Surrogate-model predictions

Formula, Symmetry, System, Functional, Result
monoclinic HfO2, P21/c, "Ta_Hf substitution paired with an extra, interstitial lithium atom", surrogate HSE06, charge-neutral pair binding energy 0.82 eV
4H-SiC, -, first-neighbour pair formed by one Si atom in place of a host C atom and the Na_i defect, ML-estimated HSE06, energy gain upon Si_C(0) + Na_i(+1) → Si_C–Na_i(+1) 0.27 eV